Output of a DFT surrogate

Q: What does ML-r2SCAN+rVV10 with HSE06 band edges give for boron subphosphide (101̄1) (R3̄m) covered by copper monotelluride (001) (Pmmn), fit 3 (remark: this method failed a lab check)?
A: The n-SBH is 1.3 eV.

Task: estimate the ML-r2SCAN+D3 result for amorphous Ge30S54Te16 (remark: a learned potential made the glass).
Answer: per-atom formation energy -0.2 eV per atom